| formula | functional | remark | result |
|---|---|---|---|
| Sb45In52Te3 glass | ML-r2SCAN with HSE06's shift | a learned potential made the glass; this method failed a lab check | estimated Tauc gap 0.30 eV |
| β-Ga2O3/β-Al1.25In0.5Ga0.25O3 on β-Al1.5In0.5O3(−201) | an ML model of a dielectric-dependent hybrid + SOC | this method failed a lab check | electron barrier from the first layer into the second 0.68 eV |